Estimates, from a fitted model

Columns: ML-estimated E_g [eV]; ML-estimated room-temperature thermal conductivity [W m⁻¹ K⁻¹]; ML-estimated shear modulus [gigapascals]
GeZr$_{0.2}$Ti$_{0.8}$Se$_{3}$ 0.75, 1.0, 20
GaBa$_{3}$Se$_{4}$Br 2.9, 0.71, 19
orthorhombic SnCu$_{2}$Na$_{2}$S$_{4}$ (Ibam) 1.8, 1.1, 17
Ag$_{6}$AsISe$_{5}$ 1.0, 0.19, 11
Cu$_{0.42}$Bi$_{2}$Se$_{2.94}$Te$_{0.06}$ 0.60, 0.66, 17
Zn$_{0.11}$Mg$_{2.89}$P$_{2}$ 1.9, 4.0, 31
Fe2CO4 3.1, 3.1, 40
Ca2MnOsO6 0.52, 3.1, 60
TaAg$_{3}$Se$_{4}$ 2.3, 1.0, 10
WAgCu$_{2}$Br$_{6}$ 1.6, 0.69, 9
TlPrO$_{2}$ 2.6, 1.6, 30
Ca2GaOsO6 1.6, 3.4, 72
Na$_{3}$TlS$_{2}$ 2.4, 1.2, 13
Bi$_{1.6}$Sb$_{0.4}$LaO$_{4}$Cl 2.2, 1.2, 34
orthorhombic VS$_{0.2086}$O$_{0.8344}$ (Pnma) 0.37, 6.8, 90
PTeI 1.6, 1.8, 12
Tm0.2Pr1.8SnS5 1.5, 1.0, 36
TiSCl3 2.1, 1.4, 7.3
CoV(TeO₄)₂ 2.2, 1.9, 42
Ag$_{2}$SnBeO$_{4}$ 2.1, 2.4, 30
ZnAgLa$_{3}$Se$_{7}$ 1.9, 0.8, 27
Mo0.9Ni0.1Se2 1.2, 12, 32
orthorhombic Cd$_{2}$TbO$_{5}$ (Pbam) 2.9, 2.3, 47
TlVRb$_{2}$S$_{4}$ 2.0, 0.63, 9